Estimated by a model fitted to DFT

ZB GaAs, complex of S incorporated on the As sublattice and the N interstitial; surrogate hybrid DFT (HSE06) (remark: shallow levels aren't counted); donor ionization energy (0/+1): 1.29 eV
m-HfO₂, complex of P incorporated on the O sublattice and Ti incorporated on the Hf sublattice; ML-predicted hybrid DFT (HSE06) (remark: shallow levels aren't counted); ε(+3/+5) − Ev: 1.83 eV
SiC (space group F4̄3m, no. 216), migration of the Bi_C–V_C pair, 3C, 1- charge state; estimated DFT (r2SCAN); migration barrier: 5.24 eV
fluorite CeO₂, complex of In incorporated on the Ce sublattice and Sc incorporated on the Ce sublattice; ML-estimated hybrid DFT (HSE06); pairing energy (In_Ce⁰ + Sc_Ce⁺¹ ⇌ (In_Ce–Sc_Ce)⁺¹, energy released on pairing): 0.95 eV
rutile SnO₂, complex of La incorporated on the Sn sublattice and an O vacancy; estimated hybrid DFT (HSE06); pairing energy (La_Sn⁰ + V_O⁺² ⇌ (La_Sn–V_O)⁺², energy released on pairing): 0.95 eV
BN (space group F-43m), F on N's site next to La on B's site; ML-estimated hybrid DFT (HSE06) (remark: shallow levels aren't counted); ε(-2/-1) − Ev: 5.28 eV
rutile GeO₂ (space group P4₂/mnm, no. 136), complex of Al incorporated on the Ge sublattice and Zn incorporated on the Ge sublattice; ML-hybrid DFT (HSE06) (remark: shallow levels aren't counted); ε(-2/-1) − Ev: 1.33 eV
ZrSiO4 (space group I41/amd), Al on Si's site next to Ga on Si's site; estimated hybrid DFT (HSE06) (remark: shallow levels aren't counted); ε(0/+1) − Ev: 0.33 eV
ZnO (space group P63mc), Ni migration by the interstitial mechanism, wurtzite, charge 0; estimated DFT (r2SCAN); migration barrier: 0.75 eV
ordered Hf₀.₅Zr₀.₅O₂ (space group Pc, no. 7), complex of N incorporated on the O sublattice and a Hf vacancy, ordered alloy; ML-hybrid DFT (HSE06) (remark: shallow levels aren't counted); ε(-2/-1) − Ev: 2.91 eV
TiO2 (space group P42/mnm), Cr migration by the interstitial mechanism, rutile, charge +2; ML-estimated DFT (r2SCAN); migration barrier: 1.19 eV
beta-Ga2O3 (space group C2/m), Ca on Ga's site next to Y on Ga's site; surrogate hybrid DFT (HSE06); pairing energy (Ca_Ga⁺¹ + Y_Ga⁰ ⇌ (Ca_Ga–Y_Ga)⁺¹, energy released on pairing): 0.19 eV
alpha-quartz SiO₂ (space group P3₂21, no. 154), complex of C incorporated on the O sublattice and K incorporated on the Si sublattice; estimated hybrid DFT (HSE06); pairing energy (C_O⁰ + K_Si⁻³ ⇌ (C_O–K_Si)⁻³, energy released on pairing): 0.6 eV
CaF₂ (space group Fm3̄m, no. 225), complex of As incorporated on the Ca sublattice and the Cl interstitial; surrogate hybrid DFT (HSE06) (remark: shallow levels aren't counted); ε(0/+1) − Ev: 3.6 eV
rhombohedral perovskite LaAlO₃, complex of C incorporated on the Al sublattice and Zr incorporated on the La sublattice; surrogate hybrid DFT (HSE06); pairing energy (C_Al⁻¹ + Zr_La⁺¹ ⇌ (C_Al–Zr_La)⁰, energy released on pairing): 0.73 eV
cubic Sc₂O₃, complex of S incorporated on the O sublattice and Te incorporated on the O sublattice; estimated hybrid DFT (HSE06); pairing energy (neutral pair from neutral constituents, energy released on pairing): 0.58 eV
sapphire (Al₂O₃), complex of S incorporated on the O sublattice and the Cu interstitial; ML-predicted hybrid DFT (HSE06); pairing energy (S_O⁰ + Cuᵢ⁺² ⇌ (S_O–Cuᵢ)⁺², energy released on pairing): 0.63 eV
beta-Si3N4 (space group P63/m), Ge on Si's site next to interstitial vanadium (V, which isn't a vacancy); ML-estimated hybrid DFT (HSE06) (remark: shallow levels aren't counted); ε(0/+1) − Ev: 2.97 eV
CuAu-I ordered InGaAs2 (space group P-4m2), Mg on Ga's site next to a vacancy of In, an ordered alloy; surrogate hybrid DFT (HSE06); pairing energy (EF = Ev + Eg/2, energy released on pairing): 0.39 eV
2H-AlN, complex of As incorporated on the N sublattice and Y incorporated on the Al sublattice; ML-predicted hybrid DFT (HSE06); pairing energy (As_N⁰ + Y_Al⁰ ⇌ (As_N–Y_Al)⁰, energy released on pairing): -0.19 eV
wurtzite GaN (space group P6₃mc, no. 186), complex of Ge incorporated on the Ga sublattice and Y incorporated on the Ga sublattice; estimated hybrid DFT (HSE06); pairing energy (Ge_Ga⁺¹ + Y_Ga⁰ ⇌ (Ge_Ga–Y_Ga)⁺¹, energy released on pairing): 0.06 eV
monoclinic ZrO₂ (space group P2₁/c, no. 14), complex of Cl incorporated on the O sublattice and W incorporated on the Zr sublattice; estimated hybrid DFT (HSE06) (remark: shallow levels aren't counted); ε(+1/+2) − Ev: 3.18 eV
InGaZnO₄ (space group P2/m, no. 10), H interstitial migration, ordered crystalline, 1- charge state; ML-predicted DFT (r2SCAN); migration barrier: 0.78 eV
cubic diamond (C), complex of Be at a substitutional site and the O interstitial; ML-hybrid DFT (HSE06); pairing energy (Be_C⁻² + Oᵢ⁰ ⇌ (Be_C–Oᵢ)⁻², energy released on pairing): 0.71 eV
zinc-blende Si₀.₅Ge₀.₅ (space group F4̄3m, no. 216), complex of Pt incorporated on the Ge sublattice and Sn incorporated on the Ge sublattice, ordered alloy; ML-predicted hybrid DFT (HSE06); pairing energy (Pt_Ge⁻¹ + Sn_Ge⁰ ⇌ (Pt_Ge–Sn_Ge)⁻¹, energy released on pairing): 0.09 eV
A-type La₂O₃, complex of Ta incorporated on the La sublattice and a La vacancy; ML-predicted hybrid DFT (HSE06) (remark: shallow levels aren't counted); ε(-3/-2) − Ev: 4.8 eV
2H-MoS₂, complex of As incorporated on the S sublattice and Hf incorporated on the Mo sublattice; ML-predicted hybrid DFT (HSE06); pairing energy (As_S⁰ + Hf_Mo⁰ + h⁺ ⇌ (As_S–Hf_Mo)⁺¹, energy released on pairing): 0.5 eV
zinc-blende InP (space group F-43m), Be on In's site next to interstitial Cu; ML-hybrid DFT (HSE06); pairing energy (p-type limit, EF = Ev, energy released on pairing): 0.55 eV
C-type Y₂O₃, complex of Mo incorporated on the Y sublattice and N incorporated on the O sublattice; estimated hybrid DFT (HSE06) (remark: shallow levels aren't counted); ε(0/+1) − Ev: 3.16 eV
zinc-blende BAs, complex of P incorporated on the B sublattice and the Be interstitial; ML-predicted hybrid DFT (HSE06); pairing energy (P_B⁺² + Beᵢ⁰ ⇌ (P_B–Beᵢ)⁺², energy released on pairing): 0.14 eV
cubic In₂O₃, complex of I incorporated on the O sublattice and the Li interstitial; ML-hybrid DFT (HSE06); pairing energy (Fermi level at the host's own trapped hole's level, energy released on pairing): -0.68 eV
TiC (space group Fm3̄m, no. 225), migration of the Mg_C–V_C pair, rock-salt; ML-predicted DFT (r2SCAN); migration barrier: 4.72 eV